ML-r²SCAN+D4 gives the (0001) face of RbNa<sub>2</sub>Cu<sub>3</sub>P<sub>2</sub> in R-3m an ionization energy of 1.86 eV.
ML-r2SCAN meta-GGA gives the ZnO(10-10)/ScNiSi interface an interface energy of -1.63 J/m².
ML-HSE06 hybrid DFT gives lithium on the strontium site (Li<sub>Sr</sub>) in SrSeO<sub>3</sub> in P2<sub>1</sub>/m (remark: further charges may be stable) a transition level above valence band (0/-1) of 0.61 eV.
ML-r²SCAN+rVV10 predicts that Pb<sub>3</sub>CdI<sub>8</sub> in P3m1 has a hole mass of 1.64 m_e.
ML-DFT (PBEsol) gives the (001) surface of La2RuSiGe2 in P-4m2 a work function of 2.21 eV.
ML-HSE06 hybrid DFT predicts that niobium on the zirconium site (Nb<sub>Zr</sub>) in Zr<sub>9</sub>MnPd<sub>3</sub>N<sub>6</sub>O<sub>17</sub> in P-1 (remark: further charges may be stable) has a transition level above valence band (0/-1) of 2.06 eV.
ML-r2SCAN meta-GGA gives the diamond(110)/ScB<sub>2</sub> interface an interface energy of 4.11 J/m².
ML-r²SCAN+rVV10 predicts that a-H<sub>47</sub>Zr<sub>53</sub> (mass density 2.391 g cm⁻³) (remark: a learned potential made the glass) has a Young's modulus of 120 GPa.
ML-HSE06 hybrid DFT predicts that NaCaTiNbO<sub>6</sub> in Cm has a predicted band gap of 3.65 eV.
ML-r²SCAN with HSE06 band edges gives the oxygen self-interstitial (O<sub>i</sub>) in RbNa<sub>2</sub>Ho(PO<sub>4</sub>)<sub>2</sub> in P-3m1 (remark: further charges may be stable; 4f levels left out) a transition level above valence band (0/-1) of 3.28 eV.
ML-r²SCAN+rVV10 predicts that a-Nb<sub>0.38</sub>Hf<sub>0.38</sub>Si<sub>0.24</sub>O<sub>2.19</sub> (remark: a learned potential made the glass) has a formation energy of -3.17 eV/atom.
ML-r2SCAN meta-GGA predicts that Mg<sub>4</sub>CdIn<sub>2</sub>Se<sub>11</sub> in P2/m has a bulk modulus of 51.9 GPa.
ML-r2SCAN meta-GGA predicts that Ni2Ru3Pt6Rh in Pmmm has a formation energy of -0.02 eV/atom.
ML-r²SCAN on a learned potential's paths predicts that Al migration by the vacancy mechanism in Mn4AlC3 in P63/mmc (path: the easiest) has a migration barrier of 0.87 eV.
ML-r²SCAN with HSE06's shift gives a-Zr<sub>0.73</sub>Si<sub>0.1</sub>Ta<sub>0.09</sub>Sr<sub>0.08</sub>O<sub>1.965</sub> (remark: a learned potential made the glass; this method failed a lab check) a predicted Tauc gap of 5.12 eV.
ML-r²SCAN+rVV10 gives Fm-3m Ag(110) on P-43n Ag3PO4(110) (remark: this method failed a lab check) a work of separation of 1.55 J/m².
ML-r²SCAN+rVV10 gives cubic Ca(110) on top of C15 LuIr<sub>2</sub>(110) (remark: this method failed a lab check) a work of separation of 3.13 J/m².
ML-r²SCAN+rVV10 predicts that a-Si<sub>0.6</sub>Al<sub>0.25</sub>Zr<sub>0.08</sub>Ca<sub>0.07</sub>O<sub>x</sub>N<sub>y</sub> (N/(N+O) = 0.46) (remark: a learned potential made the glass) has a Young's modulus of 152 GPa.
ML-HSE06 + spin-orbit coupling predicts that GaSb/In0.3125Al0.6875As0.5625Sb0.4375 on In0.9375Al0.0625P(001) (remark: this method failed a lab check) has an electron barrier from the first layer into the second of 0.04 eV.
ML-HSE06 hybrid DFT predicts that CaHfF6 in Fm-3m has a predicted band gap of 9.58 eV.
ML-r²SCAN+rVV10 gives Pt2Se3Br in C2 a bulk modulus of 38.8 GPa.
an ML model of the study of adsorption in HSE06+D4 (starting from r²SCAN's structures) predicts that the (103) face of CaPt<sub>2</sub>B<sub>2</sub> in Fddd has an adsorption energy of CO by HSE06+D4 of -1.68 eV.
ML-r²SCAN+rVV10 predicts that 1L-BiOBr on a NbC(100) electrode has a unrelaxed work of separation of 0.45 J/m².
ML-r²SCAN+rVV10 predicts that Ca<sub>2</sub>NbN<sub>3</sub> in C2/c has a predicted band gap of 1.89 eV.